# A fitted model's guesses for known or invented materials (not simulated directly)

According to ML-r2SCAN on a learned potential's paths, N migration by the vacancy mechanism in Sr3N (R-3m) (path: the easiest) has a barrier height for migration of 1.42 eV.

According to ML-r2SCAN meta-GGA, CoAs (0001) (P6/mmm) has a work function Φ of 5.09 eV.

According to ML-r2SCAN meta-GGA, Bi dissolved in Cu at 750 K has a free energy change per solute atom on segregation from the bulk to grain boundaries of -1.02 eV.

According to ML-r2SCAN with HSE06 band edges, a Cu vacancy in CuAg3Se2 (I4132) (remark: further charges may be stable) has a (-1/0) CTL above the VBM of 0.01 eV.